Machine-learning estimates, not calculations

formula & system & method & remark & result \\
\hline
cubic GaAs & Be on Ga's site next to interstitial Ni & ML-HSE06 & - & complex binding energy, Be_Ga(-1) + Ni_i(0) → Be_Ga–Ni_i(-1) 0.21 eV \\
AlN & Si interstitial [+2], wurtzite & ML-predicted r2SCAN & - & long-range migration barrier 1.37 eV \\
rutile (TiO2) & gallium atom occupying a titanium site next to sulfur substituting for oxygen & ML-estimated HSE06 & - & binding energy (Fermi level at the host's own trapped hole's level) 0.74 eV \\
quartz-type GeO2 & C_O substitutional defect as a nearest neighbour of Al at a site normally held by Ge & ML-HSE06 & shallow levels aren't counted & (+1/0) level measured from the valence band maximum 3.25 eV \\